Note: every value here is a machine-learned estimate of the named method's result; none was calculated or measured. Some random noise has been added.

Checked the ML-predicted r2SCAN+rVV10 relaxed work of separation (impurity left on the energetically preferred surface) for a layer of Au(001) on a substrate of IrO2(100) (rutile structure) with 9.4e14 atoms/cm² of Ti sandwiched between them (remark: this method has passed no lab check, and failed one on pairs that react) and got 1.5 J/m².
We consider X1 oxyorthosilicate-type La2SiO5(100) coated with Sb(0001), with a sheet density of 1.9e14 C atoms per cm² at the boundary (remark: this method failed a lab check: a work of adhesion's change between two substrates), for which the ML-predicted r2SCAN+rVV10 relaxed separation energy per unit area is 0.5 J/m².
The table lists the ML-predicted r2SCAN+rVV10 relaxed work of separation (cost per unit area of detaching the film, with the impurity on the more favourable face) for the Ru(0001)/baryte-type BaSO4(100) boundary decorated with 5.2 atoms/nm² of C (remark: this method failed a lab check: a work of adhesion's change between two substrates) as about 0.8 J/m2.
In ML-predicted r2SCAN+rVV10, the work of adhesion (energy per area to part the interface into relaxed surfaces, leaving the impurity where the energy is lower) associated with the Ru(0001)/MgO(110) (rock salt structure) interface with a sheet density of 1.2e15 F atoms per cm² (remark: this method failed a lab check: a work of adhesion's change between two substrates) is 2.02 J/m2.
With exchange and correlation described by ML-predicted r2SCAN, the interfacial work of separation (both surfaces relaxed, impurity retained by the one that binds it more strongly) for the Sn(100)/ZrO2(110) (polar orthorhombic hafnia structure) interface after the addition of an amount of C equivalent to 1/2 ML (remark: not checked against measurements) is about 0.0 J/m2.
For the Cd(0001)/HfC(001) (rock salt structure) stack with N impurities at 9.3e14 cm⁻² between the layers (remark: not checked against measurements), the ML-predicted r2SCAN work of separation (relaxed separated slabs minus the joined interface, per unit area, with the impurity on its preferred side) is about 0.48 J/m2.
Entry for Pt(111) in contact with rock salt-type VN(001) across an interface containing O at 0.64 monolayer coverage (remark: this method has passed no lab check, and failed one on pairs that react): ML-predicted r2SCAN+rVV10 relaxed separation energy per unit area = 0.8 J/m².
What does ML-predicted r2SCAN give for the relaxed film-substrate work of separation of the interface between Cu(001) and Sr-ended cubic perovskite-type SrMoO3(001) containing 8.9 atoms/nm² of Cl (remark: not checked against measurements)? 0.3 J/m².
With exchange and correlation described by ML-predicted r2SCAN+rVV10, the relaxed work of adhesion for the Bi(0001)-on-ZrO2(101) (tetragonal zirconia structure) interface carrying a sheet density of 1.2e15 B atoms per cm² (remark: this method failed a lab check: a work of adhesion's change between two substrates) is 0.62 J/m².
For the work of separation (relaxed separated slabs minus the joined interface, per unit area, with the impurity on its preferred side) for a film of Ag(111) on OsO2(101) (rutile structure) with H at a dose of 1.2e15 cm^-2 at the interface (remark: this method has passed no lab check, and failed one on pairs that react), the ML-predicted r2SCAN+rVV10 value is 0.8 J/m2.
The ML-predicted r2SCAN+rVV10 value of the interfacial work of separation for La2O3(0001) (A-type sesquioxide structure) coated with Ir(111), with 7.5e14 atoms/cm² of C at the boundary (remark: this method failed a lab check: a work of adhesion's change between two substrates) is about 1.6 J/m².
The ML-predicted r2SCAN functional places the relaxed separation work (lower of the values for leaving the impurity on the film or on the substrate) for HfGeO4(001) (scheelite structure) coated with Sn(100), with Mg at 0.60 monolayer coverage at the boundary (remark: not checked against measurements) at 1.13 J/m2.
For reference, the ML-predicted r2SCAN+rVV10 impurity-modified work of separation for the Pd(111)/Mo2C(101) (ζ-Fe2N structure) interface after the addition of F at 2.4 atoms per nm² (remark: this method has passed no lab check, and failed one on pairs that react) is 2.8 J/m².
As for the Nb(110)/tetragonal zirconia-type ZrO2(101) junction incorporating N at 2.9 atoms per nm² (remark: this method failed a lab check: a work of adhesion's change between two substrates), the work of separation (relaxed separated slabs minus the joined interface, per unit area, with the impurity on its preferred side) with ML-predicted r2SCAN+rVV10 comes out at about 1.7 J/m².
Result for Pt(111) on HfO2(-111) (baddeleyite structure) with Al at 5.7 atoms per nm² between them (remark: this method failed a lab check: a work of adhesion's change between two substrates), ML-predicted r2SCAN+rVV10 level, work of separation: 1.8 J/m2.
